Properties predicted by machine learning for possibly hypothetical materials (not first-principles results):

We ran an ML model of the study of adsorption in HSE06 (starting from r2SCAN+rVV10's structures) on Na2ZrTeO6 (11-23) [#148] and found that its energy of adsorption of CO from the Heyd–Scuseria–Ernzerhof (HSE06) functional is -0.84 eV. We ran ML-RPBE on Zr4Cu13Au3 (0 0 1) [#12] and found that its DFT-RPBE adsorption energy E_ads of H is -0.35 eV. We ran ML-RPBE on the (110) surface of TlInTe2 [I4/mcm] and found that its CO adsorption energy (RPBE) is 0.00 eV. When La3YIr2 (11-26) [#166] is calculated with ML-RPBE, the DFT-RPBE adsorption energy E_ads of N is -1.43 eV. When the (010) surface of BaCaSn2 [P21/m] is calculated with ML-RPBE, the DFT-RPBE adsorption energy E_ads of S is -1.81 eV. We ran an ML model of the study of adsorption in HSE06+D4 (starting from r2SCAN+rVV10's structures) on the (10-14) surface of Mn4RhS8 [R3m] and found that its HSE06-D4 Ead of S is 0.04 eV. When Zr5TeRu6 (0 0 1) [#71] is calculated with an ML model of the study of adsorption in HSE06+D4 (starting from r2SCAN+rVV10's structures), the HSE06-D4 Ead of O is -1.61 eV. We ran ML-r²SCAN on the (001) surface of InGeSb [P4/nmm] and found that its r2SCAN-calculated hydrogen adsorption energy ΔE_H is 0.43 eV. When C16H20S2 (1 1 1) [#20] is calculated with an ML model of the study of adsorption in HSE06 (starting from r2SCAN+rVV10's structures), the H adsorption energy (HSE06) is 0.79 eV. We ran ML-RPBE on the (110) surface of V2Ni8Pd [C2221] and found that its CH3 adsorption energy (RPBE) is 0.38 eV. When Sr8HfZr7O24 (1 0 0) [#15] is calculated with ML-r²SCAN, the ΔE_ads(OH) at the r²SCAN level is 0.71 eV. When Ta4Pd2C3 (10-12) [#164] is calculated with an ML model of the study of adsorption in HSE06+D4 (starting from r2SCAN's structures), the adsorption energy E_ads of OH calculated using HSE06 with the D4 dispersion correction is -1.72 eV. We ran an ML model of the study of adsorption in HSE06+D4 (starting from r2SCAN's structures) on CaRuO4 (0 1 -1) [#2] and found that its adsorption energy E_ads of CO calculated using HSE06 with the D4 dispersion correction is -0.65 eV. We ran an ML model of the study of adsorption in HSE06 (starting from r2SCAN+rVV10's structures) on the (001) surface of WPd5Be [P4/mmm] and found that its energy of adsorption of COOH from the Heyd–Scuseria–Ernzerhof (HSE06) functional is -1.04 eV. When PtRu3 (0001) [#194] is calculated with ML-RPBE, the DFT-RPBE adsorption energy E_ads of O is 0.25 eV. When Hf3VIr12 (1 0 3) [#108] is calculated with ML-RPBE, the DFT-RPBE adsorption energy E_ads of O is -0.82 eV.